Predictions of a model fitted to DFT for known or invented materials

[ML-r2SCAN with HSE06 band edges] c-boron nitride, substitutional Be impurity at the B site, optimal growth conditions for forming the defect (remark: further charges may be stable): formation energy with the Fermi level at midgap = 0.19 eV
[ML-r2SCAN+rVV10 with HSE06 band edges] BiSe2 (space group C2/m), As on Se's site, in the growth that favours it most (remark: further charges may be stable): formation energy with the Fermi level at midgap = 1.07 eV
[ML-r2SCAN with HSE06 band edges] CH7NO (space group P21/c, #14), substitutional Si impurity at the C site, optimal growth conditions for forming the defect (remark: further charges may be stable): formation energy with the Fermi level at midgap = 2.24 eV
[ML-r2SCAN with HSE06 band edges] RbMgBO3 (space group P213, #198), substitutional Be impurity at the B site, optimal growth conditions for forming the defect (remark: further charges may be stable): formation energy with the Fermi level at midgap = 0.56 eV
[ML-r2SCAN with HSE06 band edges] Tc3GeAs6 (space group R-3m), Ge vacancy, in the growth that favours it most (remark: further charges may be stable): formation energy with the Fermi level at midgap = 1.29 eV
[ML-r2SCAN with HSE06 band edges] SrHfSiO5 (space group C2/c), Si on Hf's site, in the growth that favours it most (remark: further charges may be stable): formation energy with the Fermi level at midgap = 1.88 eV
[ML-r2SCAN+rVV10 with HSE06 band edges] K4Mg2U2S9 (space group P1, #1), Mg-on-K antisite defect, optimal growth conditions for forming the defect (remark: further charges may be stable): formation energy with the Fermi level at midgap = 0.63 eV
[ML-r2SCAN with HSE06 band edges] Ga4CaO7 (space group Pmn21, #31), Ca-on-Ga antisite defect, optimal growth conditions for forming the defect (remark: further charges may be stable): formation energy with the Fermi level at midgap = 2.22 eV
[ML-r2SCAN with HSE06 band edges] Sc3S4Br (space group Cmcm), N on S's site, in the growth that favours it most (remark: further charges may be stable): formation energy with the Fermi level at midgap = 1.37 eV
[ML-r2SCAN+rVV10 with HSE06 band edges] LiCa2Y2AgTe6 (space group Cc, #9), Te vacancy defect, optimal growth conditions for forming the defect (remark: further charges may be stable): formation energy with the Fermi level at midgap = 2.85 eV
[ML-r2SCAN with HSE06 band edges] ordered Sn0.875Ge0.125O2 (space group Immm, #71), Ge vacancy defect, optimal growth conditions for forming the defect (remark: further charges may be stable): formation energy with the Fermi level at midgap = 8.44 eV
[ML-r2SCAN with HSE06 band edges] Mg3(PO4)2 (space group R-3m), interstitial O, in the growth that favours it most (remark: further charges may be stable): formation energy with the Fermi level at midgap = 3.61 eV
[ML-r2SCAN+rVV10 with HSE06 band edges] MgSe (magnesium selenide) (space group P63mc, #186), substitutional vanadium impurity at the Mg site, optimal growth conditions for forming the defect (remark: further charges may be stable): formation energy with the Fermi level at midgap = 1.07 eV
[ML-r2SCAN with HSE06 band edges] Sr2PN3 (space group Cmc21, #36), substitutional Nd impurity at the Sr site, optimal growth conditions for forming the defect (remark: further charges may be stable): formation energy with the Fermi level at midgap = 0.29 eV
[ML-r2SCAN with HSE06 band edges] YPdSb (space group F-43m, #216), substitutional Se impurity at the Sb site, optimal growth conditions for forming the defect (remark: further charges may be stable): formation energy with the Fermi level at midgap = 1.50 eV
[ML-r2SCAN with HSE06 band edges] RbNa3Y2Cu2S6 (space group Pca21), S vacancy, in the growth that favours it most (remark: further charges may be stable): formation energy with the Fermi level at midgap = 2.73 eV
[ML-r2SCAN+rVV10 with HSE06 band edges] AgMgScSe3 (space group R3m, #160), Ag-on-Mg antisite defect, optimal growth conditions for forming the defect (remark: further charges may be stable): formation energy with the Fermi level at midgap = -0.31 eV
[ML-r2SCAN with HSE06 band edges] CsSc(SO4)2 (space group P-3m1, #164), O vacancy defect, optimal growth conditions for forming the defect (remark: further charges may be stable): formation energy with the Fermi level at midgap = 0.92 eV
[an ML model of the study of a defect (r2SCAN+rVV10, against HSE06's band edges, with one trapped carrier's self-interaction removed)] KAlSi3CS6 (space group R3m, #160), substitutional B impurity at the C site (remark: further charges may be stable): defect formation energy (DFE) with EF at the center of the band gap, under defect-favoring growth conditions = 0.59 eV
[ML-r2SCAN with HSE06 band edges] corundum-type Mg4Nb2O9, substitutional Ti impurity at the Nb site, optimal growth conditions for forming the defect (remark: further charges may be stable): formation energy with the Fermi level at midgap = -0.22 eV
[ML-r2SCAN+rVV10 with HSE06 band edges] Rb4Ba2NpAsS8 (space group P1, #1), native Np interstitial, optimal growth conditions for forming the defect (remark: further charges may be stable): formation energy with the Fermi level at midgap = 3.10 eV
[ML-r2SCAN with HSE06 band edges] InGaP2 (space group R3m), Zr on Ga's site, in the growth that favours it most (remark: further charges may be stable): formation energy with the Fermi level at midgap = 1.76 eV
[ML-r2SCAN with HSE06 band edges] LuTaO4 (lutetium tantalate) (space group I41/a, #88), substitutional Zr impurity at the Ta site, optimal growth conditions for forming the defect (remark: further charges may be stable): formation energy with the Fermi level at midgap = -0.39 eV
[ML-r2SCAN with HSE06 band edges] NaIn(IO3)4 (space group P21/c), S on O's site, in the growth that favours it most (remark: further charges may be stable): formation energy with the Fermi level at midgap = 5.22 eV
[ML-r2SCAN with HSE06 band edges] CaTi2MoO8 (space group Cmmm), Li on Ca's site, in the growth that favours it most (remark: further charges may be stable): formation energy with the Fermi level at midgap = 0.46 eV
[ML-r2SCAN+rVV10 with HSE06 band edges] RbAuSe (space group Cmcm, #63), substitutional N impurity at the Se site, optimal growth conditions for forming the defect (remark: further charges may be stable): formation energy with the Fermi level at midgap = 3.53 eV
[an ML model of the study of a defect (r2SCAN, against HSE06's band edges)] Ba3SnO4 (space group Pmn21, #31), interstitial B (remark: further charges may be stable): defect formation energy (DFE) with EF at the center of the band gap, under defect-favoring growth conditions = 2.73 eV
[ML-r2SCAN+rVV10 with HSE06 band edges] GeAsSe (space group Pnna, #52), substitutional I impurity at the Se site, optimal growth conditions for forming the defect (remark: further charges may be stable): formation energy with the Fermi level at midgap = 1.57 eV
[ML-r2SCAN with HSE06 band edges] Ca2SiS4 (calcium thiosilicate) (space group Pnma, #62), substitutional Mn impurity at the Ca site, optimal growth conditions for forming the defect (remark: further charges may be stable): formation energy with the Fermi level at midgap = 0.00 eV
[ML-r2SCAN+rVV10 with HSE06 band edges] La2CdHgTe5 (space group Cmc21, #36), substitutional Li impurity at the Cd site, optimal growth conditions for forming the defect (remark: further charges may be stable): formation energy with the Fermi level at midgap = 0.13 eV
[ML-r2SCAN with HSE06 band edges] BeP2 (beryllium diphosphide) (space group C2/c, #15), substitutional Al impurity at the P site, optimal growth conditions for forming the defect (remark: further charges may be stable): formation energy with the Fermi level at midgap = 2.92 eV
[ML-r2SCAN with HSE06 band edges] BiTaO4 (bismuth tantalate) (space group Pnna, #52), substitutional Cl impurity at the O site, optimal growth conditions for forming the defect (remark: further charges may be stable): formation energy with the Fermi level at midgap = 1.26 eV